Estimates, from a fitted model

For each compound: ML-estimated formation enthalpy [eV per atom]; ML-estimated Young's modulus [gigapascals]; ML-estimated thermal conductivity λ [W/mK]; ML-estimated volume per atom [Å³]
Br12 Cl2 Cu7: -0.52, 19.3, 1.35, 25
Al5 Mn1 Zr1: -0.40, 199, 22.4, 16.1
Cu6 Lu14 Na3 Te8: -0.82, 77, 9.0, 24
As0.11P0.89: -0.04, 54, 10.3, 19.9
N2 O6 Zn3: -0.89, 46.7, 1.77, 12.3
Cu₀.₉₆InTe₁.₉₄O₀.₀₆: -0.34, 51, 3.07, 29
Rb2MoBr6: -1.35, 16.9, 0.71, 32
F1 Ho1 Rh4: -1.03, 191, 15.4, 15.3